* MgHf₃ (Im-3m, no. 229): ML-DFT-r2SCAN estimated E_gap 0.00 eV
* PmO (Fm-3m, no. 225): ML-r2SCAN+rVV10 modulus of rigidity (G) 80 GPa
* Na₂C₂O₄ (Pbam, no. 55): ML-DFT-r2SCAN modulus of rigidity (G) 20.5 GPa
* In0.0625Al0.75Ga0.1875As0.75P0.25/In0.1875Al0.8125As0.6875Sb0.3125 on InAs(001): ML-HSE06 with spin–orbit coupling (remark: this method failed a lab check) valence band discontinuity ΔEv (positive if higher in In₀.₀₆₂₅Al₀.₇₅Ga₀.₁₈₇₅As₀.₇₅P₀.₂₅) -0.12 eV